* Ca2InGaO5 (P-1): ML-HSE predicted min. direct gap (incl. SOC) 4.0 eV
* IrCuAlBr6 (P1): ML-r²SCAN predicted min. direct gap (incl. SOC) 1.2 eV
* YAsMo2O8 (P-3m1): ML-HSE predicted min. direct gap (incl. SOC) 3.2 eV
* Ba2Ca2BiPO8 (P4/nmm): ML-HSE predicted min. direct gap (incl. SOC) 2.6 eV
* ZrLaF9 (I4/m): ML-HSE predicted min. direct gap (incl. SOC) 4.5 eV
* Rb2Ti2O5 (C2/m): ML-r²SCAN predicted min. direct gap (incl. SOC) 4.0 eV
* Li2Th2Tl2SbS7 (P-1): ML-r2SCAN+rVV10 predicted min. direct gap (incl. SOC) 1.6 eV
* Ag6W3O8(TeO3)4 (C2/c): ML-r²SCAN predicted min. direct gap (incl. SOC) 2.8 eV
* KNb(PO4)2 (C2/m): ML-r²SCAN predicted min. direct gap (incl. SOC) 3.2 eV
* Sr2TaNi4ClO8 (P1): ML-HSE predicted min. direct gap (incl. SOC) 3.6 eV
* LaScTeO6 (P-31c): ML-HSE predicted min. direct gap (incl. SOC) 5.4 eV
* Cs2LaPbSb2 (I-4): ML-r2SCAN+rVV10 predicted min. direct gap (incl. SOC) 0.5 eV
* Y4BiSbS9 (Aea2): ML-r²SCAN predicted min. direct gap (incl. SOC) 1.9 eV
* Ga2Te2ClBr (Cm): ML-r2SCAN+rVV10 predicted min. direct gap (incl. SOC) 1.8 eV
* Nd2Ta3O8Se2 (Pnnm): ML-HSE (remark: 4f levels left out) predicted min. direct gap (incl. SOC) 1.8 eV
* CsNaIr2ZrTe4 (P2): ML-HSE predicted min. direct gap (incl. SOC) 1.3 eV
* CsRbHgI4 (P21/m): ML-r2SCAN+rVV10 predicted min. direct gap (incl. SOC) 2.1 eV
* Ra2CuWO6 (Fm-3m): ML-r²SCAN predicted min. direct gap (incl. SOC) 1.2 eV
* BeMo3Te6Se2 (P3m1): ML-HSE predicted min. direct gap (incl. SOC) 0.7 eV
* LiTm2PS2 (P-3m1): ML-r²SCAN (remark: 4f levels left out) predicted min. direct gap (incl. SOC) 1.6 eV
* HgIn2Te4 (I-42m): ML-HSE predicted min. direct gap (incl. SOC) 0.9 eV
* Bi3SbPtO9 (C2/c): ML-HSE predicted min. direct gap (incl. SOC) 2.8 eV
* K3DyY2Po6 (P2/c): ML-r2SCAN+rVV10 (remark: 4f levels left out) predicted min. direct gap (incl. SOC) 1.1 eV
* Pb(SH)Cl (C2/m): ML-r2SCAN+rVV10 predicted min. direct gap (incl. SOC) 2.3 eV